In₄YCa₃ [R3̄m] by ML-r2SCAN+rVV10 => K0 45 GPa
BaNiTh [F4̄3m] by ML-r2SCAN meta-GGA => K0 31 GPa